{"compound": "Cs4MgCdSn2", "space_group": "C2/m", "method": "ML-r2SCAN shifted to the HSE06 gap", "ideal solar cell efficiency for a 0.5 μm thick absorber with direct absorption only [%]": 15.5}
{"compound": "ZnTe/AlAs0.5625P0.4375 heterojunction, coherently strained to (110)-oriented GaAs", "method": "ML-HSE06+SOC", "predicted bandgap of ZnTe [eV]": 1.19}
{"compound": "BeCu2GeSe2S2", "space_group": "Fmm2, orthorhombic", "method": "ML-hybrid DFT (HSE06)", "sub-bandgap reflectance": 0.215}
{"compound": "C4Li7ClN2Na2O4S", "space_group": "Imma", "method": "ML-r2SCAN+rVV10", "maximum ω_LO(Γ) [1/cm]": 2181}
{"compound": "AlSr5", "space_group": "C2/m, monoclinic", "method": "ML-DFT (r2SCAN)", "average speed of sound [km s⁻¹]": 2.12}
{"compound": "Nb3Mg", "space_group": "P4/mmm, tetragonal", "method": "ML-DFT (r2SCAN)", "absorption cross section per particle volume (C_abs/V) for a small sphere immersed in water, 700 to 1350 nm [μm²/μm³]": 3.82}
{"compound": "Bi5P5Se12S8", "space_group": "I-4, tetragonal", "method": "ML-r2SCAN and r2SCAN+rVV10", "refraction index": 2.82}
{"compound": "Ba2Zn3PdBi4", "space_group": "P-4m2", "method": "ML-DFT (r2SCAN)", "ε_2 at 5 eV excluding the intraband (Drude) term": 6.71}
{"compound": "RaIF", "space_group": "P4/nmm, tetragonal", "method": "ML-r2SCAN+rVV10", "theoretical minimum κ_L [W m-1 K-1]": 0.347}
{"compound": "Mo2SnO8", "space_group": "P-62m, hexagonal", "system": "temp. 300 K", "method": "ML-DFT (r2SCAN)", "lattice thermal diffusivity [mm²/s]": 1.57}
{"compound": "LiIn(SiN2)2", "space_group": "Pbcn", "method": "ML-hybrid DFT (HSE06)", "volumetric mass density [g/cm3]": 4.52}
{"compound": "Zr2ON2", "space_group": "Imm2, orthorhombic", "method": "ML-DFT (r2SCAN)", "average speed of sound [km s⁻¹]": 4.33}
{"compound": "ScTc4Si3", "space_group": "I4/mcm", "method": "ML-DFT (r2SCAN)", "average volume per atom [Å^3/atom]": 14.5}
{"compound": "In5RhDy", "space_group": "P4/mmm, tetragonal", "method": "ML-DFT (r2SCAN)", "transverse sound velocity [km s⁻¹]": 2.12}
{"compound": "WGa3InCr6Ti5", "space_group": "C2/m, monoclinic", "method": "ML-DFT (r2SCAN)", "plasmonic FOM (−Re ε/Im ε) at 633 nm": 0.00}
{"compound": "CePbBr4", "space_group": "C2/c, monoclinic", "method": "ML-r2SCAN+rVV10", "average volume per atom [Å^3/atom]": 34.5}